Estimates, from a fitted model

Columns: ML-estimated hardness [GPa]; ML-estimated highest Γ-point phonon frequency [cm⁻¹]; ML-estimated point of fusion [kelvins]
Cu₁.₀₆₇Ag₀.₀₃₃Pt₀.₈₃Pd₀.₁₄Pb₀.₉₇S₂.₉₆ = 1.63 370 1034
TiFe₂Ge = 8.4 300 1844
HIrB₄ = 19.3 1500 1588
FeAl₂ = 6.7 430 1501
SeCl₆ (space group #62) = 0.62 460 262
ScRh₃B₀.₇C₀.₃ = 8.9 620 1846
Er₂Zr₂O₇ = 12.8 790 2521
Ba2Li3Y3Ge4 = 3.31 310 1501
Ti3Si = 11.5 360 1998
AlBa₂Nb₂O₁₀Sm = 8.4 880 1881
Bi₁.₃₇Sb₀.₅₃₃₅Ge₀.₀₁₆₅Pt = 4.79 170 1059
Al2Ga7N9 = 16.3 740 2263
Ca0.2Dy0.8Si2Au2 (space group I4/mmm) = 4.58 410 1518
La₃Ge₄ = 3.93 210 1530
Ti₀.₅W₀.₅C = 29.5 720 3123
TiNb₄C₃ (space group #194) = 12.3 630 2842